Surrogate-model predictions

| Compound | Symmetry | System | Method | Remark | Result |
|---|---|---|---|---|---|
| beta-SiC | - | Br on Si's site next to interstitial Li | ML-predicted HSE06 | shallow levels aren't counted | +1/0 level below the conduction band minimum 0.27 eV |
| monoclinic HfO2 | P21/c | single Cu interstitial adjacent to Na occupying one Hf site | ML-predicted HSE06 | - | binding energy associated with Na_Hf(-2) + Cu_i(+2) → Na_Hf–Cu_i(0) 2.37 eV |